Estimated by a model fitted to DFT

{"compound": "Pm-3m TbZn(110) on Pnma PdSi(111)", "method": "estimated r²SCAN+rVV10", "work per unit area to separate the interface into two free surfaces [J/m2]": 2.82}
{"compound": "Ir3Ge7(100) grown on TiAl(110)", "method": "estimated r²SCAN+rVV10", "work per unit area to separate the interface into two free surfaces [J/m2]": 2.78}
{"compound": "FeRh(100) grown on Te(10-10)", "method": "estimated r²SCAN+rVV10", "remark": "this method failed a lab check: work of separation", "work per unit area to separate the interface into two free surfaces [J/m2]": 2.55}
{"compound": "BaAg2(112) grown on CaMg2N2(0001)", "method": "estimated r²SCAN+rVV10", "remark": "this method failed a lab check: work of separation", "work per unit area to separate the interface into two free surfaces [J/m2]": 0.94}
{"compound": "Pnnm PtGe2(010) on I-4 Ni3P(100)", "method": "estimated r²SCAN+rVV10", "work per unit area to separate the interface into two free surfaces [J/m2]": 2.47}
{"compound": "ScTe(10-10) grown on Fe3Al2Si4(001)", "method": "estimated r²SCAN+rVV10", "work per unit area to separate the interface into two free surfaces [J/m2]": 1.34}
{"compound": "Ni2Si(100) grown on Nb3Ge(100)", "method": "estimated r²SCAN+rVV10", "work per unit area to separate the interface into two free surfaces [J/m2]": 4.67}
{"compound": "HoTl(110) grown on Nb3Au(100)", "method": "estimated r²SCAN+rVV10", "work per unit area to separate the interface into two free surfaces [J/m2]": 2.99}
{"compound": "Ti2GaN(0001) grown on PdGa(100)", "method": "estimated r²SCAN+rVV10", "work per unit area to separate the interface into two free surfaces [J/m2]": 3.74}
{"compound": "YbIn(110) grown on Sb(0001)", "method": "estimated r²SCAN+rVV10", "work per unit area to separate the interface into two free surfaces [J/m2]": 1.03}
{"compound": "Ti(10-10) grown on RbTmS2(10-11)", "method": "estimated r²SCAN+rVV10", "remark": "this method failed a lab check: work of separation", "work per unit area to separate the interface into two free surfaces [J/m2]": 1.52}
{"compound": "Re(0001) on a TiSi2(010) (C49 structure) substrate", "method": "estimated r²SCAN+rVV10", "remark": "this method has passed no lab check, and failed one on pairs that react", "reversible work per unit area to separate the interface into two free surfaces [J/m2]": 5.03}
{"compound": "ScAl3(100) grown on NdB3O6(10-1)", "method": "estimated r²SCAN+rVV10", "remark": "this method failed a lab check: work of separation", "work per unit area to separate the interface into two free surfaces [J/m2]": 0.9}
{"compound": "TiAl3(001) grown on Co2FeAl(110)", "method": "estimated r²SCAN+rVV10", "work per unit area to separate the interface into two free surfaces [J/m2]": 3.85}
{"compound": "SrPd5(10-10) grown on BaMgF4(010)", "method": "estimated r²SCAN+rVV10", "remark": "this method failed a lab check: work of separation", "work per unit area to separate the interface into two free surfaces [J/m2]": 0.57}
{"compound": "Ta2B(101) grown on Rh(100)", "method": "estimated r²SCAN+rVV10", "work per unit area to separate the interface into two free surfaces [J/m2]": 5.75}
{"compound": "TiRe(110) grown on Al(100)", "method": "estimated r²SCAN+rVV10", "work per unit area to separate the interface into two free surfaces [J/m2]": 4.33}
{"compound": "body-centered cubic W(100) grown on CdSiAs2(110)", "method": "estimated r²SCAN+rVV10", "remark": "this method failed a lab check: work of separation", "work per unit area to separate the interface into two free surfaces [J/m2]": 3.35}
{"compound": "TiAl(101) on TaC(001) (rock salt structure)", "method": "estimated r²SCAN+rVV10", "remark": "this method has passed no lab check, and failed one on pairs that react", "reversible work per unit area to separate the interface into two free surfaces [J/m2]": 2.73}
{"compound": "BeTe(110) grown on OsP2(101)", "method": "estimated r²SCAN+rVV10", "work per unit area to separate the interface into two free surfaces [J/m2]": 1.08}
{"compound": "R-3c Zr3O(10-11) on Fm-3m Ca(100)", "method": "estimated r²SCAN+rVV10", "work per unit area to separate the interface into two free surfaces [J/m2]": 1.62}
{"compound": "I-42d ZnCN2(110) on Fddd Ag2SeO4(011)", "method": "estimated r²SCAN+rVV10", "work per unit area to separate the interface into two free surfaces [J/m2]": 0.81}
{"compound": "Pm-3n Nb3Sn(100) on P4/mmm Sr2Nb5O9(001)", "method": "estimated r²SCAN+rVV10", "work per unit area to separate the interface into two free surfaces [J/m2]": 1.9}
{"compound": "CdZnTe2(100) [zincblende (110)] grown on ScVO4(100)", "method": "estimated r²SCAN+rVV10", "work per unit area to separate the interface into two free surfaces [J/m2]": 0.5}
{"compound": "Ti3AlN(110) grown on RbSmSe2(0001)", "method": "estimated r²SCAN+rVV10", "remark": "this method failed a lab check: work of separation", "work per unit area to separate the interface into two free surfaces [J/m2]": 0.53}
{"compound": "In(101) on a C(111) (diamond structure) substrate", "method": "estimated r²SCAN+rVV10", "remark": "this method failed its lab check", "reversible work per unit area to separate the interface into two free surfaces [J/m2]": 0.55}
{"compound": "Nb2C(100) grown on 4H SiC(10-10)", "method": "estimated r²SCAN+rVV10", "remark": "this method failed a lab check: work of separation", "work per unit area to separate the interface into two free surfaces [J/m2]": 3.89}
{"compound": "Hf2N2S(0001) grown on BiAlO3(11-20)", "method": "estimated r²SCAN+rVV10", "work per unit area to separate the interface into two free surfaces [J/m2]": 1.51}
{"compound": "NbAs(001) grown on CaTiO3(010)", "method": "estimated r²SCAN+rVV10", "remark": "this method failed a lab check: work of separation", "work per unit area to separate the interface into two free surfaces [J/m2]": 2.75}
{"compound": "Ti5Se4(100) grown on CaO(100)", "method": "estimated r²SCAN+rVV10", "remark": "this method failed a lab check: work of separation", "work per unit area to separate the interface into two free surfaces [J/m2]": 0.3}
{"compound": "SrSn(111) grown on WP2(010)", "method": "estimated r²SCAN+rVV10", "work per unit area to separate the interface into two free surfaces [J/m2]": 1.32}
{"compound": "Au(111) grown on SrCuAs(0001)", "method": "estimated r²SCAN+rVV10", "remark": "this method failed a lab check: work of separation", "work per unit area to separate the interface into two free surfaces [J/m2]": 1.35}